Neural-network predictions (not simulated directly).

[ML-RPBE] Sn4ThY13TeSe3(102) surface in P4mm, #99: adsorption energy of CO by RPBE = -2.43 eV
[ML-HSE06 with spin–orbit coupling] junction between ZnO and Al0.3125Ga0.6875N on a (0001) Mg0.375Zn0.625O substrate (remark: this method failed a lab check): electron barrier from the first layer into the second = 0.66 eV
[ML-r2SCAN meta-GGA] RuAg2RaF8 in P2/m, #10: formation energy = -2.26 eV/atom
[ML-HSE06 hybrid DFT] As22S60Se18 glass (remark: a learned potential made the glass): estimated gap without tail states = 2.63 eV
[ML-r2SCAN meta-GGA] AlErGeO5 in Pbam, #55: mean linear thermal expansion at 300 K = 5.9 ppm/K
[ML-r2SCAN meta-GGA] AuHf2C(132) surface in Cmcm, #63: adsorption energy of N by r2SCAN = -2.16 eV
[ML-r2SCAN with HSE06 band edges] LiAlF4 in C2/c, Al on Li's site, in the growth that favours it most (remark: further charges may be stable): formation energy with Fermi level in mid gap = -0.60 eV
[ML-r2SCAN meta-GGA] YMg on amorphous HfO2 (remark: a learned potential made the glass): unrelaxed work of separation = 3.07 J/m²
[ML-r2SCAN+rVV10] ordered Ba0.75Sr0.25Pb3Br8 in Amm2, #38: estimated band gap = 3.16 eV
[ML-r2SCAN+rVV10] tetragonal SnO (001) grown on TiO2 (112) [I41/amd] (remark: this method failed a lab check): work of separation = 0.38 J/m²
[ML-r2SCAN+rVV10] SrZn4S5 in P213: bulk modulus = 64 GPa
[ML-r2SCAN meta-GGA] CaThO3 in Imma: estimated band gap = 4.08 eV